Output of a DFT surrogate for real and hypothetical materials:

ML-r2SCAN shifted to the HSE06 gap run on LaAc(SbO4)2 [No. 119] finished: linear absorption coefficient (direct transitions, 589 nm) = 0.0 per μm
ML-r2SCAN shifted to the HSE06 gap run on ZnV2O6 [P-31m] finished: linear absorption coefficient (direct transitions, 589 nm) = 0.0 per μm
ML-r2SCAN shifted to the HSE06 gap run on caesium cyanide (CsCN) [No. 160] finished: linear absorption coefficient (direct transitions, 589 nm) = 0.0 per μm
ML-r2SCAN shifted to the HSE06 gap run on KMoO3F [P21/m] finished: linear absorption coefficient (direct transitions, 589 nm) = 0.0 per μm
ML-r2SCAN+rVV10 shifted to the HSE06 gap run on ZrO2(NO2) [No. 14] finished: linear absorption coefficient (direct transitions, 589 nm) = 0.0 per μm
ML-r2SCAN shifted to the HSE06 gap run on Y15ScO24 [No. 5] finished: linear absorption coefficient (direct transitions, 589 nm) = 0.0 per μm
ML-r2SCAN shifted to the HSE06 gap run on GdSc8Cu2SbO17 [No. 96] finished: linear absorption coefficient (direct transitions, 589 nm) = 0.0 per μm
ML-r2SCAN+rVV10 shifted to the HSE06 gap run on Ca2GeS3 [No. 74] finished: linear absorption coefficient (direct transitions, 589 nm) = 0.2 per μm
ML-r2SCAN+rVV10 shifted to the HSE06 gap run on C9H12CaN4S4 [P-1] finished: linear absorption coefficient (direct transitions, 589 nm) = 0.0 per μm
ML-r2SCAN+rVV10 shifted to the HSE06 gap run on Cs3SmTeS9 [No. 64] finished: linear absorption coefficient (direct transitions, 589 nm) = 0.0 per μm
ML-r2SCAN+rVV10 shifted to the HSE06 gap run on S12H10NiN12 [P-1] finished: linear absorption coefficient (direct transitions, 589 nm) = 0.1 per μm
ML-r2SCAN+U shifted to the HSE06 gap run on Ca2LaMoO6 [No. 14] finished: linear absorption coefficient (direct transitions, 589 nm) = 2.8 per μm
ML-r2SCAN shifted to the HSE06 gap run on Cs2BiWO4(PO4) [No. 73] finished: linear absorption coefficient (direct transitions, 589 nm) = 0.0 per μm
ML-r2SCAN shifted to the HSE06 gap run on BaPuF5 [No. 2] finished: linear absorption coefficient (direct transitions, 589 nm) = 0.0 per μm
ML-r2SCAN shifted to the HSE06 gap run on LaCs(O2)2 [C2/m] finished: linear absorption coefficient (direct transitions, 589 nm) = 0.0 per μm
ML-r2SCAN shifted to the HSE06 gap run on La2Al4O9 [No. 4] finished: linear absorption coefficient (direct transitions, 589 nm) = 0.0 per μm
ML-r2SCAN+rVV10 shifted to the HSE06 gap run on MgLaPS [R3m] finished: linear absorption coefficient (direct transitions, 589 nm) = 0.6 per μm
ML-r2SCAN shifted to the HSE06 gap run on FrRb2Np2MoF16 [No. 156] finished: linear absorption coefficient (direct transitions, 589 nm) = 0.0 per μm
ML-r2SCAN shifted to the HSE06 gap run on lutetium orthotantalate (LuTaO4) [No. 88] finished: linear absorption coefficient (direct transitions, 589 nm) = 0.0 per μm
ML-r2SCAN+rVV10 shifted to the HSE06 gap run on In2SnSb2Te2O6 [P21] finished: linear absorption coefficient (direct transitions, 589 nm) = 2.4 per μm
ML-r2SCAN+rVV10 shifted to the HSE06 gap run on C12H11N5O6Se [No. 2] finished: linear absorption coefficient (direct transitions, 589 nm) = 0.0 per μm
ML-r2SCAN shifted to the HSE06 gap+SOC run on NaBiTeS [No. 160] finished: linear absorption coefficient (direct transitions, 589 nm) = 24.3 per μm
ML-r2SCAN+rVV10 shifted to the HSE06 gap run on H10C10BrNO2 [No. 2] finished: linear absorption coefficient (direct transitions, 589 nm) = 0.0 per μm
ML-r2SCAN shifted to the HSE06 gap run on HfZrZn2N4 [R-3m] finished: linear absorption coefficient (direct transitions, 589 nm) = 0.0 per μm